Formula & Space group & Theory & Predicted band-gap deformation potential dE_g/d ln V [eV] \\
\hline
Gd₂BaSi₃O₁₀ & P2₁/m & ML-DFT (r2SCAN) & -4.35 \\
MoBi₃O₇ & C222₁ & ML-r²SCAN+U & 1.51 \\
SrEuO₂H₂I₂ & Cm & ML-DFT (r2SCAN) & -1.85 \\
Pb4HgF10 & R-3m & ML-DFT (r2SCAN) & 0.81 \\